Surrogate-model predictions

Q: What does ML-predicted r2SCAN+rVV10 give for the hexagonal Cd(0001)/β-Mg2V2O7(001) interface (remark: this method failed a lab check: work of separation)?
A: The work of separation is 0.49 J/m².

Q: What does ML-predicted r2SCAN+rVV10 give for the SiO2(100) [I-42d]/B1 KI(100) interface?
A: The work of separation is 0.75 J/m².

Task: estimate the ML-predicted r2SCAN+rVV10 result for the α2-Ti3Al(20-21)/zircon-type HfSiO4(101) interface (remark: this method failed a lab check: work of separation).
Answer: work of separation 2.14 J/m²

Q: What does ML-predicted r2SCAN+rVV10 give for the hexagonal MoN(10-10)/orthorhombic FeP2(101) interface (remark: this method failed a lab check: work of separation)?
A: The work of separation is 3.17 J/m².

Task: estimate the ML-predicted r2SCAN+rVV10 result for the A15 Nb3Au(110)/monoclinic SrAl4O7(001) interface (remark: this method failed a lab check: work of separation).
Answer: work of separation 2.34 J/m²

Q: What does ML-predicted r2SCAN+rVV10 give for the tetragonal CoPt(100)/body-centered tetragonal In(001) interface?
A: The work of separation is 2.84 J/m².

Q: What does ML-predicted r2SCAN+rVV10 give for P63/mmc Ti2GaN(0001) on P4/mmm TlAlF4(001) (remark: this method failed a lab check: work of separation)?
A: The work of separation is 0.43 J/m².

Task: estimate the ML-predicted r2SCAN+rVV10 result for P2/c Lu2WO6(101) on R-3c AlF3(01-12).
Answer: work of separation 1.39 J/m²

Task: estimate the ML-predicted r2SCAN+rVV10 result for Nb(110) bonded to VC(110) (remark: this method has passed no lab check, and failed one on pairs that react).
Answer: work of separation 5.35 J/m²

Q: What does ML-predicted r2SCAN+rVV10 give for the L10 MnPt(001)/monoclinic As2Te3(100) interface (remark: this method failed a lab check: work of separation)?
A: The work of separation is 2.45 J/m².

Q: What does ML-predicted r2SCAN+rVV10 give for the tetragonal Mo3B2(110)/orthorhombic IrSi(010) interface?
A: The work of separation is 4.38 J/m².

Q: What does ML-predicted r2SCAN+rVV10 give for the hexagonal Tc(0001)/tetragonal WSi2(110) interface?
A: The work of separation is 5.21 J/m².